Estimated by a model fitted to DFT

* BaTe2(101) grown on BiOI(001): ML-estimated r2SCAN+rVV10 work of separation 0.3 J/m²
* NbGa3(112) grown on Ta2Se(001): ML-estimated r2SCAN+rVV10 work of separation 0.7 J/m²
* Ti5Al2C3(0001) grown on B6O(10-11): ML-estimated r2SCAN+rVV10 (remark: this method failed a lab check: work of separation) work of separation 5.6 J/m²
* Ti3SiC2(0001) grown on AgGaSe2(103): ML-estimated r2SCAN+rVV10 (remark: this method failed a lab check: work of separation) work of separation 3.3 J/m²
* interface between Tl(0001) and TiSi2(010) (C49 type): ML-estimated r2SCAN+rVV10 (remark: this method has passed no lab check, and failed one on pairs that react) work of separation 1.3 J/m²
* MgCl2(0001) grown on RbSmSe2(10-14): ML-estimated r2SCAN+rVV10 work of separation 0.2 J/m²
* R-3m RbLaS2(10-11) on Fm-3m SnTe(111): ML-estimated r2SCAN+rVV10 work of separation 0.6 J/m²
* NdGa2(10-11) grown on Na(110): ML-estimated r2SCAN+rVV10 work of separation 1.1 J/m²
* Ta2Ni(101) grown on TiAl(101): ML-estimated r2SCAN+rVV10 work of separation 4.2 J/m²
* CoPt(001) grown on Ca3PN(100): ML-estimated r2SCAN+rVV10 (remark: this method failed a lab check: work of separation) work of separation 2.3 J/m²
* NbB(010) grown on α-W(110): ML-estimated r2SCAN+rVV10 work of separation 5.1 J/m²
* Pt2Si(101) grown on TaSi2(0001): ML-estimated r2SCAN+rVV10 work of separation 3.5 J/m²
* TaNi2(001) grown on Mg(0001): ML-estimated r2SCAN+rVV10 work of separation 3.1 J/m²
* CaNb2O6(010) grown on SrO(100): ML-estimated r2SCAN+rVV10 work of separation 1.3 J/m²
* Nb2Se3(10-1) grown on InGaP2(112) [zincblende (110)]: ML-estimated r2SCAN+rVV10 (remark: this method failed a lab check: work of separation) work of separation 0.4 J/m²
* Ba2OTe(001) grown on CaZnF4(001): ML-estimated r2SCAN+rVV10 work of separation 0.7 J/m²
* ZnGa2O4(100) grown on CaSe(100): ML-estimated r2SCAN+rVV10 work of separation 1.4 J/m²
* Nb(110) grown on SrGa4(101): ML-estimated r2SCAN+rVV10 work of separation 3 J/m²
* InSe(0001) (P63/mmc) grown on Ag2BaSnSe4(010): ML-estimated r2SCAN+rVV10 work of separation 0.2 J/m²
* Zr2InN(0001) grown on CuAl2(211): ML-estimated r2SCAN+rVV10 work of separation 3.7 J/m²
* Ni(001) on MoB(112) (α-MoB structure): ML-estimated r2SCAN+rVV10 (remark: this method has passed no lab check, and failed one on pairs that react) work of separation 4.7 J/m²
* TiAl(110) grown on ZnSiN2(100): ML-estimated r2SCAN+rVV10 (remark: this method failed a lab check: work of separation) work of separation 2.4 J/m²
* Fe3Al2Si4(001) grown on MoGe2(001): ML-estimated r2SCAN+rVV10 work of separation 4 J/m²
* ZrAl3(101) grown on RuAl(100): ML-estimated r2SCAN+rVV10 work of separation 5.6 J/m²